* Zr₃Cu₄Si₂/diamond (001) Schottky contact: ML-r²SCAN with HSE06 band edges (remark: this method failed a lab check) φBn 3.91 eV
* SnNi₂Zr₃O₁₀ [Pmm2, orthorhombic], at 300 K: ML-r²SCAN+U lattice contribution to thermal conductivity in the isotopically pure limit 6.7 W/(m K)
* Rb₂Se₂ [P6̄2m, hexagonal], Te_Se center: ML-HSE06 (remark: further charges may be stable) trap level Et − Ev (0/-1) 1.87 eV
* Al₃AsO₆ [C2, monoclinic], at 300 K: ML-r2SCAN lattice contribution to thermal conductivity in the isotopically pure limit 10.1 W/(m K)